{"compound": "MoO3(100) deposited on ZnO(11-20)", "method": "ML-r²SCAN+rVV10 with HSE06 band edges", "valence band offset of MoO3 with respect to ZnO [eV]": -2.18}
{"compound": "LaY2Zr4Mn2Al27", "space_group": "No. 191", "method": "ML-DFT-r2SCAN", "incompressibility [GPa]": 95}
{"compound": "Ba4In2Te2Se5", "space_group": "P4/mbm", "system": "K on Ba's site", "method": "ML-r²SCAN+rVV10 with HSE06 band edges", "remark": "further charges may be stable", "(-1/0) level relative to the valence band maximum [eV]": 0.40}
{"compound": "Fm-3m Au(111) on P41212 TeO2(110)", "method": "ML-r²SCAN+rVV10", "remark": "this method failed a lab check", "work of interfacial separation [J/m2]": 0.49}
{"compound": "Tc2MnB", "space_group": "Cmcm", "system": "(011) surface", "method": "ML-DFT-r2SCAN", "electron work function [eV]": 4.59}
{"compound": "Ta3N4", "space_group": "No. 44", "method": "ML-DFT-r2SCAN", "incompressibility [GPa]": 304}
{"compound": "Ni3Sn4AuSe12S4", "space_group": "No. 107", "method": "ML-DFT-HSE06", "estimated E_gap [eV]": 0.00}
{"compound": "Mg3In3Si4", "space_group": "No. 136", "method": "ML-DFT-r2SCAN", "average linear thermal expansion coefficient at 300 K [×10⁻⁶ K⁻¹]": 17.9}
{"compound": "MnPbBr6", "space_group": "No. 12", "method": "ML-DFT-HSE06", "estimated E_gap [eV]": 0.19}
{"compound": "BiAsSe3", "space_group": "No. 160", "system": "for T = 300 K", "method": "ML-r²SCAN+rVV10", "k_L (no isotope scattering) [W/mK]": 1.15}
{"compound": "HfPtTe", "space_group": "F-43m", "method": "ML-DFT-HSE06", "estimated E_gap [eV]": 0.66}
{"compound": "NdMn4C4", "space_group": "No. 87", "system": "(130) surface", "method": "ML-RPBE", "DFT-RPBE adsorption energy E_ads of H [eV]": -0.53}
{"compound": "Sc3MgRh4", "space_group": "No. 229", "system": "(111) surface", "method": "ML-DFT-r2SCAN", "electron work function [eV]": 3.77}
{"compound": "Sr3SiO", "space_group": "No. 62", "method": "ML-DFT-r2SCAN", "average lattice thermal conductivity κ_L at 300 K without isotope scattering (Boltzmann transport equation, r2SCAN) [W/mK]": 2.42}
{"compound": "K2InGaTe4", "space_group": "No. 82", "system": "(100) surface", "method": "ML-r²SCAN+rVV10", "surface energy σ [J/m2]": 0.34}
{"compound": "Na4P2PdSe6S2", "space_group": "P21", "method": "ML-DFT-r2SCAN", "estimated E_gap [eV]": 1.64}
{"compound": "a-HfO2 covered by crystalline V3Hf", "method": "ML-DFT-r2SCAN", "remark": "a learned potential made the glass; this method failed a lab check", "effective gate work function φ_m,eff [eV]": 3.60}
{"compound": "BeSi2Sb2", "space_group": "No. 36", "method": "ML-r²SCAN+rVV10", "remark": "without LO-TO splitting", "highest optical phonon frequency at Γ [cm^-1]": 551}
{"compound": "Be2SSe", "space_group": "No. 115", "system": "(112) surface", "method": "ML-DFT-r2SCAN", "VBM depth below vacuum [eV]": 6.42}
{"compound": "CdGa2Se3", "space_group": "No. 12", "method": "ML-DFT-r2SCAN", "electronic dielectric permittivity ε_el (r2SCAN meta-GGA)": 6.64}
{"compound": "amorphous Nb0.49Ge0.18Se0.33", "method": "ML-r²SCAN+rVV10", "remark": "a learned potential made the glass", "mass density ρ_m [g cm⁻³]": 6.66}
{"compound": "K20H10Gd2O18", "space_group": "No. 2", "method": "ML-r²SCAN+rVV10", "estimated E_gap [eV]": 2.89}
{"compound": "a-HfO2 covered by CrPt", "method": "ML-DFT-r2SCAN", "remark": "a learned potential made the glass", "ideal work of separation with unrelaxed surfaces [J/m2]": 2.63}
{"compound": "PdMnP8", "space_group": "No. 163", "method": "ML-DFT-r2SCAN", "unscreened plasma frequency [eV]": 2.08}